| crystal | space group | theory | r.m.s. Fermi speed [×10⁵ m/s] |
|---|---|---|---|
| ZnAg8Rh2 | P-4m2 | ML-r²SCAN | 5.92 |
| TaAu2F3 | C2/c | ML-r²SCAN | 5.97 |
| Sc5Ba | P6/mmm | ML-r²SCAN | 2.20 |
| Sn5RhMg2 | Cmcm | ML-r²SCAN | 6.52 |
| Pd2Zr5Fe5 | Cmc2_1 | ML-r²SCAN | 2.03 |
| Ir6NiW5 | Immm | ML-r²SCAN | 3.92 |
| Y2ScIr2 | C2/m | ML-r²SCAN | 3.17 |
| Al8Mg24Ca4SrBa2 | I23 | ML-r²SCAN | 4.08 |